Estimates for ideal, clean interfaces

Within ML-r2SCAN+rVV10, hexagonal CdSe(11-20) covered by rhombohedral KLaO2(10-14) is found to have a work of separation per unit area of 0.59 J/m².